compound  symmetry  case  theory  remark  result
WS2 (tungsten sulfide)  P6_3/mmc  tungsten self-interstitial (W(i))  ML-r2SCAN+rVV10 with HSE06 band edges  further charges may be stable  transition level below conduction band (+1/0) 0.52 eV
Gd4O5Br2  P2_1  -  ML-r2SCAN  -  predicted least direct gap 4.18 eV
intermetallic IrAu7Cd4  P-1  -  ML-r2SCAN  -  cohesive energy 3.02 eV/atom
MgGa2SnN4  I-42m  -  ML-HSE06  -  refractive index 2.32
AgInGe2O6  C2/c  -  ML-r2SCAN  -  mean sound speed 2.87 km/s
ZrGe2O4  P42/mbc  at 300 K  ML-r2SCAN  -  tunnelling percent of conductivity 7.0
Sc8OsV7O32 (scandium osmium vanadium oxide)  C2  -  ML-HSE06  -  refractive index 2.21
Pd(GeO3)2  P21/c  Pd vacancy  ML-r2SCAN+rVV10 with HSE06 band edges  further charges may be stable  transition level below conduction band (0/-1) 1.31 eV
Pd6Ag2B  Fm-3m  -  ML-r2SCAN  -  interband ε2 (0.5 eV) 63
intermetallic Sn4PdAl5  P4/mmm  -  ML-r2SCAN  -  rms Fermi velocity 10.7 ×10⁵ m/s
amorphous Si60Zn29Ge11 oxide  -  -  ML-r2SCAN with HSE06's shift  a learned potential made the glass; this method failed a lab check  refractive index at 633 nm 1.581
Mg2Rh4AlSb3 (magnesium rhodium aluminum antimonide)  P-4m2  -  ML-r2SCAN  -  interband ε2 (1.25 eV) 22.9